Estimates for ideal, clean interfaces

With surrogate r2SCAN+rVV10, we obtain for Im-3m Ir3Ge7(110) on F-43m YNiSb(110) (remark: this method failed a lab check: work of separation) a W_sep of 2.3 J/m2.
Calculations on In(101) [I4/mmm] deposited on ZrSi(001) [Cmcm] with surrogate r2SCAN+rVV10 yield a W_sep of 1.6 J/m2.
With surrogate r2SCAN+rVV10, we obtain for Pt3Si(110) [C2/m] deposited on CaAg(010) [Cmcm] a W_sep of 2.7 J/m2.
With surrogate r2SCAN+rVV10, we obtain for Ba5Ta4O15(0001) [P-3m1] deposited on SrZnO2(001) [Pnma] a W_sep of 0.7 J/m2.
Calculations on V3Sn(100) [Pm-3n] deposited on MoSi2(001) [I4/mmm] with surrogate r2SCAN+rVV10 yield a W_sep of 3.6 J/m2.
Calculations on Pm-3m YbHg(110) on Im-3m Mo(100) with surrogate r2SCAN+rVV10 yield a W_sep of 2.7 J/m2.